The numbers that follow are not calculations or measurements: all are machine-learned estimates of what the specified method would give. Some random noise has been added.

Note that the estimated r²SCAN segregation energy per dopant atom for an extra Sc atom between lattice sites at the buried interface of ScGe (CrB type)-covered Si(110) (remark: an idealized interface) is -2.3 eV.
Next is the complex formed by Re substituting for Cu and Sr substituting for Cu (Re_Cu–Sr_Cu) in cuprous oxide (Pn-3m), where estimated HSE puts the E_bind for neutral defects (positive = bound) at 0.80 eV.
For a substitutional sodium impurity at the germanium site neighboring a substitutional tantalum impurity at the germanium site (Na$_\text{Ge}$–Ta$_\text{Ge}$) in α-quartz GeO$_2$, we find the estimated HSE pairing energy (isolated defects minus complex) for neutral defects to be about 3.55 eV.
In the estimated HSE description of a monovacancy with one C and two S substituted in its first shell in germanium (remark: all defects neutral), the total binding energy is 4.31 eV.
For Al replacing Si next to S replacing Ge (Al_Si–S_Ge) in zinc-blende Si0.5Ge0.5 (an ordered alloy), the association energy (neutral defects, positive means attraction) at the estimated HSE level of theory is 2.2 eV.
Entry for the Cl-Ag pair (Cl$_{\mathrm{i}}$–Ag$_{\mathrm{i}}$) in B4 zinc oxide: estimated HSE E$_{bind}$ (neutral defects, energy released on pairing) = about 2.8 eV.
As for the a-HfTiO4/Si(100) heterointerface hosting Be on the Si sublattice (remark: an idealized interface; a learned potential made the glass), the solute segregation energy (energy with the dopant at its preferred interface site less that with it in the semiconductor) with estimated r²SCAN comes out at -1.0 eV.
The estimated r²SCAN interfacial segregation energy for one Pt atom in an interstitial position at the buried interface of Na-covered Si(100) (remark: an idealized interface) is -1.78 eV.
Using estimated HSE, we find that the binding energy (positive if they attract) (between neutral defects) for Ti at an interstitial site neighboring Fe at an interstitial site in hafnium(IV) oxide (HfO2) (Pca2_1, #29) is 0.3 eV.
With estimated r²SCAN, the interfacial work of separation for Ni(111) bonded to WO3(010) with 9.9 atoms of C per square nanometre in between (remark: not checked against measurements) is 0.4 J/m^2.
The predicted pairing energy (positive means attraction) for neutral defects for interstitial B next to interstitial Cr in wurtzite AlN (P63mc), using estimated HSE, is 1.00 eV.
With exchange and correlation described by estimated r²SCAN, the dopant segregation energy for the BaGe/Si(100) heterointerface hosting a single Co interstitial (remark: an idealized interface) is -1.40 eV.
For reference, the estimated r²SCAN interfacial segregation energy (energy at the preferred interface site, taking the semiconductor interior as zero) for one Ge atom in place of a host Si atom in the interfacial region of a-Ba0.8La0.2O1.1/Si(100) (remark: an idealized interface; a learned potential made the glass) is -0.32 eV.
For the pairing energy (energy cost of separating the pair) for neutral defects for the Br(S)-Pd(W) associate in 2H-tungsten disulfide (P63/mmc, hexagonal), the estimated HSE value is about 2.2 eV.
Q: What is the estimated HSE pair binding energy for neutral pair from neutral constituents (positive means attraction) for the H-S pair (H(Sb)–S(i)) in gallium antimonide-I? A: 3.02 eV.
With estimated HSE, the complex binding energy (isolated defects minus complex) for neutral defects for the complex formed by an oxygen interstitial and an aluminum interstitial in zinc blende gallium monoarsenide is 1.68 eV.
